compound	symmetry	case	method	remark	result
a-Zr0.62Si0.16Sr0.15Hf0.07O0.52N0.89	-	-	ML-r2SCAN+rVV10	a learned potential made the glass	density 5.3 g/cm³
InTaON2	P-1	-	ML-DFT (r2SCAN)	-	estimated band gap 2.0 eV
CdTe	P63mc	F on Te's site, in the growth that favours it most	ML-r2SCAN+rVV10 with HSE06 band edges	further charges may be stable	formation energy with Fermi level in mid gap 1.4 eV
Si12AgAl3	P4/mmm	-	ML-DFT (r2SCAN)	-	estimated band gap 0.0 eV
V(110) on SrO-ended SrTiO3(001) (cubic perovskite structure)	-	-	ML-r2SCAN+rVV10 with HSE06 band edges	-	electron barrier 0.0 eV
amorphous Bi78Ta12C10 oxide	-	-	ML-DFT (r2SCAN)	a learned potential made the glass	static dielectric constant 26
TiAl4Zn3Ga10Cu3	Cmc21	-	ML-DFT (PBEsol)	-	bulk modulus 90 GPa
AgCuCdGeSe4	I-4	aluminum-for-germanium substitution	ML-r2SCAN+rVV10 with HSE06 band edges	further charges may be stable	transition level above valence band (0/-1) 0.0 eV
a-Te59Ge21Se20	-	-	ML-r2SCAN with HSE06's shift	a learned potential made the glass; this method failed a lab check	estimated Tauc gap 0.8 eV
Mn7Zn4Ge8Os	P-4m2	-	ML-DFT (r2SCAN)	-	formation energy -0.1 eV/atom
trigonal CaZn2P2(10-11) covered by cubic PrB6(111)	-	-	ML-r2SCAN+rVV10 with HSE06 band edges	this method failed a lab check; 4f levels left out	electron barrier 0.9 eV
Ag2BeSnTe4	I-42m	(112) surface	an ML model of the study of adsorption in HSE06+D4 (starting from r2SCAN+rVV10's structures)	-	adsorption energy of S by HSE06+D4 -0.1 eV